Surrogate-model predictions

Task: estimate the estimated r2SCAN+rVV10 result for Co₂FeSi (100) on top of GaP (110) (remark: this method failed a lab check: work of separation).
Answer: work of interfacial separation 2.18 J/m2

Q: What does estimated r2SCAN+rVV10 give for CoSn₂ (101) on top of Sr (101̄1)?
A: The work of interfacial separation is 1.63 J/m2.

Task: estimate the estimated r2SCAN+rVV10 result for Ni₃P (110) on top of Na₃OCl (100) (remark: this method failed a lab check: work of separation).
Answer: work of interfacial separation 1.14 J/m2

Q: What does estimated r2SCAN+rVV10 give for SrSe (100) on top of BaSiO₃ (001)?
A: The work of interfacial separation is 0.85 J/m2.

Q: What does estimated r2SCAN+rVV10 give for BeSe (110) on top of Sc₂O₃ (110)?
A: The work of interfacial separation is 1.8 J/m2.

Task: estimate the estimated r2SCAN+rVV10 result for NaCl (100) on top of Cu₂ZnSnSe₄ (100).
Answer: work of interfacial separation 0.17 J/m2

Q: What does estimated r2SCAN+rVV10 give for TaSi₂ (101̄0) on top of cubic LaAlO₃ (110) (remark: this method failed a lab check: work of separation)?
A: The work of interfacial separation is 2.03 J/m2.

Q: What does estimated r2SCAN+rVV10 give for SrMg₂As₂ (0001) on top of Li₃As (0001)?
A: The work of interfacial separation is 1.39 J/m2.

Task: estimate the estimated r2SCAN+rVV10 result for Pd (111) on top of Fe₂B (101).
Answer: work of interfacial separation 3.94 J/m2

Task: estimate the estimated r2SCAN+rVV10 result for Fm-3m ScN(100) on P63mc BeO(10-10).
Answer: work of interfacial separation 0.84 J/m2

Q: What does estimated r2SCAN+rVV10 give for ThCl₄ (100) on top of Cu₃NbS₄ (110)?
A: The work of interfacial separation is 0.46 J/m2.

Q: What does estimated r2SCAN+rVV10 give for P21/c MoO2(010) on P63/mmc K3As(0001) (remark: this method failed a lab check: work of separation)?
A: The work of interfacial separation is 1.06 J/m2.

Task: estimate the estimated r2SCAN+rVV10 result for ZrNi₃ (101̄1) on top of TiGa₃ (112).
Answer: work of interfacial separation 3.86 J/m2

Task: estimate the estimated r2SCAN+rVV10 result for Pt (100) on top of Bi₂O₂Te (112) (remark: this method failed a lab check: work of separation).
Answer: work of interfacial separation 2.24 J/m2

Q: What does estimated r2SCAN+rVV10 give for ScPdSb (110) on top of Zn₂SnO₄ (100) [spinel (110)]?
A: The work of interfacial separation is 2 J/m2.

Q: What does estimated r2SCAN+rVV10 give for Im-3m Ta(100) on I41/amd Sn(100)?
A: The work of interfacial separation is 3.16 J/m2.

Task: estimate the estimated r2SCAN+rVV10 result for Li₂S (110) on top of LaInO₃ (100).
Answer: work of interfacial separation 1.25 J/m2

Q: What does estimated r2SCAN+rVV10 give for SrPd₂ (111) on top of HfIr₃ (111)?
A: The work of interfacial separation is 3.13 J/m2.

Task: estimate the estimated r2SCAN+rVV10 result for V(110) on InTaO4(010) (wolframite structure) (remark: this method failed a lab check: a work of adhesion's change between two substrates).
Answer: work of separation (WoS) 3.17 J/m2

Task: estimate the estimated r2SCAN+rVV10 result for VP (101̄0) on top of Ni₂In₃ (011̄1).
Answer: work of interfacial separation 1.94 J/m2

Q: What does estimated r2SCAN+rVV10 give for TaN (101̄0) [P6̄2m] on top of BaAu₂O₄ (110) (remark: this method failed a lab check: work of separation)?
A: The work of interfacial separation is 3.96 J/m2.

Task: estimate the estimated r2SCAN+rVV10 result for KZnF₃ (110) on top of TlBiS₂ (101̄4).
Answer: work of interfacial separation 0.46 J/m2

Task: estimate the estimated r2SCAN+rVV10 result for Pna21 BiInO3(100) on Pm-3m BaSnO3(110).
Answer: work of interfacial separation 2.63 J/m2

Task: estimate the estimated r2SCAN+rVV10 result for Pd₂B (101) on top of K₃P (101̄0) (remark: this method failed a lab check: work of separation).
Answer: work of interfacial separation 1.14 J/m2

Task: estimate the estimated r2SCAN+rVV10 result for the interface between Rh (001) and TaC (001) (rock salt type) (remark: this method has passed no lab check, and failed one on pairs that react).
Answer: work of separation (WoS) 4.05 J/m2

Q: What does estimated r2SCAN+rVV10 give for the interface between Fe (110) and Ta₂Si (112) (CuAl2 type) (remark: this method has passed no lab check, and failed one on pairs that react)?
A: The work of separation (WoS) is 4.38 J/m2.

Task: estimate the estimated r2SCAN+rVV10 result for Fm-3m K2SiF6(110) on P4/nmm LaOF(100).
Answer: work of interfacial separation 0.55 J/m2

Q: What does estimated r2SCAN+rVV10 give for MnF₂ (100) on top of CaMoO₄ (101)?
A: The work of interfacial separation is 0.78 J/m2.

Q: What does estimated r2SCAN+rVV10 give for the interface between Na (110) and N-terminated Ti₃AlN (111) (antiperovskite type) (remark: this method has passed no lab check, and failed one on pairs that react)?
A: The work of separation (WoS) is 1.22 J/m2.

Q: What does estimated r2SCAN+rVV10 give for SrSn (010) on top of MnO₂ (101) (remark: this method failed a lab check: work of separation)?
A: The work of interfacial separation is 2.04 J/m2.

Task: estimate the estimated r2SCAN+rVV10 result for P21/m ZrTe3(001) on I41/amd Sn(100).
Answer: work of interfacial separation 0.54 J/m2

Q: What does estimated r2SCAN+rVV10 give for Fm-3m TbN(100) on F-43m CuBr(100)?
A: The work of interfacial separation is 1.01 J/m2.